Estimates for ideal, clean interfaces

Calculations on SrNbO3 (010) (Pnma) on PtGe2 (010) (Pnnm) with estimated r²SCAN+rVV10 yield a work of separation of 1.66 J/m².